## clinopyroxene CaMgGe₂O₆, Dy at the Ge position
ML-HSE06 hybrid DFT results
remark: further charges may be stable; 4f levels left out
transition level above valence band (+1/0): 0.87 eV